Surrogate-model predictions

Task: estimate the ML-estimated r2SCAN result for H_i^+1 in α-quartz SiO2.
Answer: hopping barrier for long-range diffusion 0.49 eV

Task: estimate the ML-estimated HSE06 result for F substituting for As paired with a Ga vacancy in zinc-blende GaAs (F-43m) (remark: shallow levels aren't counted).
Answer: transition level above valence band (+1/0) 0.11 eV

Task: estimate the surrogate HSE06 result for La on Ti's site next to Mo on Ti's site in anatase TiO2.
Answer: charge-conserving binding energy for La_Ti(0) + Mo_Ti(+2) → La_Ti–Mo_Ti(+2) 0.06 eV

Task: estimate the estimated HSE06 result for a complex of In at a Hf site and substitutional Ti on the Hf sublattice in ferroelectric orthorhombic HfO2.
Answer: association energy for In_Hf(0) + Ti_Hf(+1) → In_Hf–Ti_Hf(+1) 0.32 eV

Q: What does estimated HSE06 give for B on Zn's site next to interstitial Li in zinc-blende ZnS?
A: The charge-neutral pair binding energy is 1.53 eV.

Q: What does ML-HSE06 give for a nearest-neighbor pair of interstitial Na and Ge at a Zn site in zinc-blende ZnTe?
A: The binding energy (positive if they attract) (Ge_Zn(+2) + Na_i(+1) → Ge_Zn–Na_i(+3)) is -0.66 eV.

Q: What does ML-estimated HSE06 give for Na on La's site next to W on La's site in hexagonal La2O3 (remark: shallow levels aren't counted)?
A: The transition level above valence band (-3/-4) is 4.98 eV.

Q: What does estimated HSE06 give for Sr at a Ga site beside Ga on the O site in monoclinic Ga2O3?
A: The pair binding energy at total charge -1 is 0.46 eV.